Estimates from a network trained on simulations for real and hypothetical materials (not calculations).

[ML-DFT (r2SCAN)] Sb₂TiO₅ [Cmc2₁, orthorhombic]: c-axis hole effective mass = 1.9 m_e
[ML-DFT (r2SCAN)] MnAlIO6 [P-31c]: c-axis hole effective mass = 12 m_e
[ML-r2SCAN+rVV10] SrLaCsBr₆ [C2/c, monoclinic]: c-axis hole effective mass = 7 m_e
[ML-DFT (r2SCAN)] YZnSbS [R3̄m, rhombohedral]: c-axis hole effective mass = 3 m_e
[ML-DFT (r2SCAN)] CsRuF₅ [C2/c, monoclinic]: c-axis hole effective mass = 4 m_e
[ML-DFT (r2SCAN)] Rb₂SrV₄O₁₂ [P4/mmm, tetragonal]: c-axis hole effective mass = 5 m_e
[ML-DFT (r2SCAN)] ZrIn₂Te₂PbO₁₀ [C2/c, monoclinic]: c-axis hole effective mass = 2.6 m_e
[ML-DFT (r2SCAN)] CsNaTe₂ [Cmcm, orthorhombic]: c-axis hole effective mass = 0.7 m_e
[ML-r2SCAN+rVV10] Cs3Rb4Na2Ag9Sb6 [R3m]: c-axis hole effective mass = 1.6 m_e
[ML-r2SCAN+rVV10] CuGa₃Te₅ [Cmcm, orthorhombic]: c-axis hole effective mass = 1.3 m_e
[ML-r2SCAN+U] Sr₃Sn₂S₆ [R3̄c, rhombohedral]: c-axis hole effective mass = 1.5 m_e
[ML-DFT (r2SCAN)] Na2NiSeS [Cmc21]: c-axis hole effective mass = 3.0 m_e
[ML-DFT (r2SCAN)] Y8CdTe6O25 [Cc]: c-axis hole effective mass = 5 m_e
[ML-DFT (r2SCAN)] Ra₅Gd₈Zn₄O₂₁ [P3̄, trigonal]: c-axis hole effective mass = 2.7 m_e
[ML-DFT (r2SCAN)] BeSnN2 [I-42d]: c-axis hole effective mass = 0.9 m_e
[ML-DFT (r2SCAN)] CuZnO₂ [I4₁/amd, tetragonal]: c-axis hole effective mass = 5 m_e